Within ML-r2SCAN+rVV10, ruthenium (0001) deposited on K-terminated cubic perovskite-structured potassium magnesium fluoride (001) (remark: this method failed a lab check) is found to have a work of separation of 0.3 J/m².
The (10$\bar{1}$2) face of Mo1 P2 Rh1 in P6$_3$/mmc was studied in ML-r2SCAN meta-GGA, where its work function equals 4.9 eV.
O16 Sn7 Ti1 in Immm was studied in ML-r2SCAN meta-GGA, where its energy of formation equals -2.0 eV/atom.
Within ML-r2SCAN+U, Fe1 Ga3 O12 Si2 in P2/c is found to have a mean linear thermal expansion at 300 K of 5 ppm/K.